1. LaZrF₇ (P2₁, No. 4): ML-r2SCAN incompressibility 39.7 GPa
2. Na(110) on In2O3(01−12) (corundum structure): ML-r2SCAN+rVV10 (remark: this method failed a lab check) ideal work of separation (W_sep) 1.57 J/m^2
3. TaIn₄Ni₁₈Mo (P4/m, No. 83): ML-HSE06 predicted band gap 0.00 eV
4. Hg₀.₁₂₅Cd₀.₈₇₅S₀.₆₂₅Se₀.₃₇₅/aluminum antimonide on a (001) In₀.₇₅Al₀.₂₅As substrate: ML-HSE06+SOC (remark: this method failed a lab check) ΔE_v (first layer relative to the second layer) -1.43 eV